ML estimates for materials that may not exist (not calculations).

We ran ML-DFT-PBEsol on Hf3Ru4Al (P4/mmm) and found that its B$_0$ is 215 GPa.